Within ML-r2SCAN, a (211) slab of Y3InN (Pm-3m) is found to have a work function of 2.92 eV.
Pd4Ag4Au5 (I4/m) was studied in ML-r2SCAN, where its plasma frequency equals 5.59 eV.
The (010) surface of Y3ScAl4O12 (Pm) (from the bulk band edges) was studied in ML-HSE06, where its ionization energy equals 7.45 eV.
The Mn_Ge–Ge_Mn double antisite in SrMnGeO5 (Pbam) (charge: 0) was studied in ML-r2SCAN, where its energy to exchange two nearby atoms equals 0.48 eV.
Within an ML model of the study of adsorption in HSE06 (starting from r2SCAN+rVV10's structures), a (001) slab of Ca2Ti8O11 (I4/mmm) is found to have an adsorption energy of O by HSE06 of -1.15 eV.
the ML GaTe/WSi2(110) interface was studied in ML-r2SCAN+rVV10, where its unrelaxed work of separation equals 0.87 J/m².
Within ML-r2SCAN, I-doped Mo at 600 K is found to have a free energy of segregation to grain boundaries of -1.74 eV.
Within ML-r2SCAN+rVV10, a neutral O vacancy in Co6C13O12As2 (Cc) (O-rich) is found to have a formation energy of 4.74 eV.
Within ML-r2SCAN, amorphous As96Sc4 oxide (remark: a learned potential made the glass) is found to have a predicted gap with tail states of 3.23 eV.
Within ML-r2SCAN+rVV10 with HSE06 band edges, Br vacancy in Cs3Sb2Br9 (P21/c) (remark: further charges may be stable) is found to have a transition level above valence band (0/-1) of 1.94 eV.
Within ML-r2SCAN, KYTi2O6 (C2/c) is found to have an electronic permittivity by r2SCAN of 3.51.
amorphous Al0.53Y0.47O0.96N0.36 was studied in ML-r2SCAN+rVV10 (remark: a learned potential made the glass), where its formation energy equals -2.95 eV/atom.
Within ML-r2SCAN, the (012) surface of BaCa2AlO5 (Immm) is found to have a surface energy of 0.92 J/m².
Within ML-r2SCAN with HSE06's shift, amorphous Si82Ag18 (remark: a learned potential made the glass; this method failed a lab check) is found to have a predicted Tauc gap of 0.95 eV.
Within ML-HSE06, an Al_Zn center in Be2Zn3SeS4 (I-4m2) (remark: further charges may be stable) is found to have a transition level above valence band (+1/0) of 3.61 eV.
Within ML-r2SCAN+rVV10, amorphous Ga63Si25Ge12 (remark: a learned potential made the glass) is found to have a formation energy of 0.16 eV/atom.
Within ML-r2SCAN+rVV10, amorphous HfO2-SiO2-TiO2 (26 mol% SiO2 and 20 mol% TiO2, balance HfO2) (remark: a learned potential made the glass) is found to have a Young's modulus of 115 GPa.
Within ML-r2SCAN+rVV10, amorphous S82As11Se7 (remark: a learned potential made the glass) is found to have a Young's modulus of 10.6 GPa.
Within ML-HSE06, K2TiBi2Se6 (C2/m) is found to have a predicted band gap of 1.48 eV.
Within ML-HSE06, cesium sodium hexacyanocobaltate(III) (P21/m) is found to have a predicted band gap of 6.92 eV.
Within ML-r2SCAN, Pt3La on top of a-Al2O3, with 7 O/nm² at the interface (remark: a learned potential made the glass; this method failed a lab check) is found to have an effective work function of 5.09 eV.
Within ML-r2SCAN+rVV10 with HSE06 band edges, a Hg_Al center in CsHg2AlTe4 (P3121) (at the allowed chemical potentials that minimize its formation energy) (remark: further charges may be stable) is found to have a formation energy with Fermi level in mid gap of 0.28 eV.
Within ML-r2SCAN, crystalline NbZr on top of a-Al2O3 (remark: a learned potential made the glass) is found to have a unrelaxed work of separation of 3.66 J/m².
an ErZn12/GaAs(001) Schottky junction was studied in ML-r2SCAN with HSE06 band edges (remark: this method failed a lab check; 4f levels left out), where its electron barrier equals 0.45 eV.
the ML SnS2/Cu(111) interface was studied in ML-r2SCAN+rVV10, where its unrelaxed work of separation equals 1.96 J/m².
Within ML-r2SCAN, the (110) surface of MnCo2Zn (Pnma) is found to have an adsorption energy of H by r2SCAN of -0.79 eV.
Within ML-r2SCAN with HSE06 band edges, a Zr2Ga/InGaAs2(001) Schottky junction (remark: this method failed a lab check) is found to have an electron barrier of -0.15 eV.
A (130) slab of Zr2ZnB2 (Cmmm) was studied in ML-r2SCAN, where its work function equals 3.92 eV.
Sc3RuPt2Ge3 (Amm2) was studied in ML-r2SCAN, where its shear modulus equals 77 GPa.
Ti2NiNb6 (C2/m) was studied in ML-r2SCAN, where its formation energy equals -0.02 eV per atom.
CoIrGa2 (P4/mmm) was studied in ML-r2SCAN, where its mean linear thermal expansion at 300 K equals 11.2 ppm/K.
Within ML-HSE06, CoTaO3F (P-1) is found to have a predicted band gap of 4.45 eV.